Machine-learning estimates, not calculations

cubic niobium-tin(110) deposited on trigonal tellurium(10-10) was studied in ML-predicted r²SCAN+rVV10 (remark: this method failed a lab check: work of separation), where its work of separation equals 3.76 J/m².

cubic tantalum carbide (100) deposited on fcc rhodium(110) was studied in ML-predicted r²SCAN+rVV10, where its work of separation equals 3.59 J/m².